Estimates from a network trained on simulations for known or invented materials (not first-principles results).

ML-HSE06 run on CuMoF6 in P-1 finished: high-frequency relative permittivity = 2.80
ML-HSE06 run on Sr2HfSe4 in Ama2 finished: high-frequency relative permittivity = 5.59
ML-r2SCAN run on KSr6O6F in R-3 finished: r2SCAN electronic dielectric constant = 3.19
ML-HSE06 run on C4H6MnO5 in Pna2_1 finished: high-frequency relative permittivity = 2.44
ML-r2SCAN run on lithium orthotantalate in P4/n finished: high-frequency relative permittivity = 3.11
ML-HSE06, on the structure from r2SCAN+U run on Cd2Cu3NiTe2O12 in P1 finished: ion-clamped dielectric constant from the HSE06 hybrid functional = 4.44
ML-r2SCANh run on Hg4Te3S in P1 finished: high-frequency relative permittivity = 10.7
ML-HSEsol run on CdTl2Te4 in I-4 finished: high-frequency relative permittivity = 10.9
ML-r2SCAN run on Na3Eu(PO4)2 in Pm finished: high-frequency relative permittivity = 2.91
ML-r2SCAN+rVV10 and PBEsol+U run on Mn3Sb4(P2H4)2(OH)2S8 in P-1 finished: high-frequency relative permittivity = 6.46
ML-r2SCAN run on Ba3Ti3O6(InO3)2 in P-62m finished: r2SCAN electronic dielectric constant = 4.72
ML-HSE06 run on FeEu(BO3)2 in P-1 finished: high-frequency relative permittivity = 3.96